Throughout this document, values are a machine-learned model's estimates of what the named functional would produce, not calculations or measurements. Some random noise has been added.

The surrogate hybrid DFT (HSE06) data give the pairing energy for neutral defects (> 0 is attractive) for manganese at an interstitial site neighboring silver at an interstitial site (Mn_{i}–Ag_{i}) in rutile (TiO2) as about 0.3 eV.
The surrogate hybrid DFT (HSE06) value of the binding energy (positive if they attract) (between neutral defects) for iron substituting for zinc adjacent to bromine substituting for sulfur (FeZn–BrS) in zincblende ZnS (No. 216) is 1.0 eV.
Estimated pairing energy (positive = bound) for neutral pair from neutral constituents for the Pt-Au pair (Ptᵢ–Auᵢ) in anatase (titanium(IV) oxide) (surrogate hybrid DFT (HSE06)): 1.6 eV.
Within the surrogate hybrid DFT (HSE06) approximation, the binding energy of the complex (isolated defects minus complex) for neutral defects for F substituting for O complexed with an interstitial Ag atom (F<sub>O</sub>–Ag<sub>i</sub>) in ceria (CeO<sub>2</sub>) (Fm-3m) takes the value about 0.5 eV.
Next is the Si–B complex (Si_{As}–B_{Ga}) in CuAu-I ordered In0.5Ga0.5As (P-4m2, #115, chemically ordered alloy), where surrogate hybrid DFT (HSE06) puts the binding energy (positive if they attract) (between neutral defects) at 0.2 eV.
We consider a defect pair of an interstitial sodium atom and an interstitial cobalt atom in cubic Y$_{2}$O$_{3}$, for which the surrogate hybrid DFT (HSE06) E$_{b}$ (positive if bound) for neutral pair from neutral constituents is 1.3 eV.
The surrogate hybrid DFT (HSE06) value of the binding energy (positive if they attract) (between neutral defects) for the Al-Ta pair (Al_i–Ta_i) in cuprite (dicopper oxide) is 1.10 eV.
The short answer is that the surrogate hybrid DFT (HSE06) association energy for neutral defects (energy released on pairing) for the Au-Nb pair (Au_Al–Nb_i) in wurtzite AlN is 6.72 eV.
What does surrogate hybrid DFT (HSE06) give for the binding energy of the complex (neutral pair from neutral constituents, energy released on pairing) of Ga on C's site next to interstitial Hf in C (Fd-3m)? about 5.52 eV.
When the F_Se substitutional defect adjacent to Nb substituting for Mo in monolayer MoSe2 (remark: all defects neutral) is treated with surrogate hybrid DFT (HSE06), the pair binding energy is 1.8 eV.
